tetragonal In5 Ir1 Pd4 [P4/mmm, No. 123]
functional: ML-r2SCAN meta-GGA
ρ0λ product: 11.6 ×10⁻¹⁶ Ω m²

HfW2O8 [P-3m1]
functional: ML-r2SCAN+rVV10 shifted to the HSE06 gap
n (E ∥ c, λ = 589 nm): 1.97

a-(Bi2O3)0.55(B2O3)0.38(Y2O3)0.07
functional: ML-r2SCAN with HSE06's shift
remark: a learned potential made the glass; this method failed a lab check
index of refraction (n) for 633 nm light: 2.148

La2PdCuAl4 [Amm2]
functional: ML-r2SCAN meta-GGA
imaginary part of the dielectric constant due to interband transitions at 1.25 eV: 30.3

cubic In1 Mg1 Sn1 [F-43m, No. 216]
functional: ML-r2SCAN meta-GGA
CIE L*: 85.7

monoclinic C1 N2 Rb2 [C2/m, No. 12]
functional: ML-r2SCAN meta-GGA
frequency of the highest longitudinal optical (LO) mode at the Γ point: 2071 cm⁻¹

TiSi2(010) [Fddd] on cubic GaSb(110)
functional: ML-r2SCAN+rVV10
shortest nearest-neighbor distance across the interface: 2.46 angstrom

tetragonal Al1 Cu1 Pd2 [P4/mmm, No. 123]
functional: ML-r2SCAN meta-GGA
total solar absorptance of an opaque surface: 34.8 %